These calculated values have been blurred a little, so none is exact.

For reference, the approximate DFT (r2SCAN) lowest energy found relative to the nearest pair (charge +3, 4.3 Å apart) for the silicon-vacancy pair (Si_In–V_O) in bixbyite In2O3 is about 1.6 eV.
Result for Mo Σ5(310) GB + O_i (site 1, ×2 cell), approximate r2SCAN (VASP, on a learned potential's structure, cutoff ev: 450, mesh ang: 32, semicore: True) level, segregation energy per defect: about -2.33 eV.
The approximate HSE06+SOC value of the hole barrier from the first layer into the second for InGaAs (In fraction 0.25)/AlAsSb (Sb fraction 0.25), coherently strained to (001)-oriented InP is about 0.39 eV.
Going by approximate hybrid DFT (HSE06), the binding energy (positive if they attract) (between neutral defects) for C on O's site next to interstitial Na in alpha-quartz SiO2 (P3221) should be about 3.62 eV.
For the electron barrier of Ta/ZnSe (001) (remark: this method failed a lab check: a barrier's change between two contacts on one III–V crystal; this method failed a lab check: a barrier's change between two nitrides or other such compounds on Si or Ge), approximate r2SCAN with HSE06 band edges yields about 1.37 eV.
We report the approximate r2SCAN with HSE06 band edges hole barrier for crystalline IrW on amorphous HfO2 with 4.5 O/nm² between them (remark: a learned potential made the glass; doubtful) as 2.88 eV.
The upper bound on the migration barrier (in all three dimensions) that approximate DFT (r2SCAN) assigns to V_Ni-mediated Ti_Ni diffusion in orthorhombic NiSi (nickel silicide) (Pnma, orthorhombic) (remark: The lowest form has the vacancy as far from the guest as the definition allows, so they may repel, and be kept together only by the definition) is about 2.7 eV.
The entry for V_Al-mediated Cu_Al diffusion in cubic Al (Fm-3m, fcc) records the approximate DFT (r2SCAN) solute-vacancy binding energy (positive if they attract) as 0.0 eV.
Estimated transition level below conduction band (0/-1) for the oxygen-vacancy pair (O_S–V_S) in tungstenite (WS2) (P6_3/mmc) (approximate hybrid DFT (HSE06)): 0.5 eV.
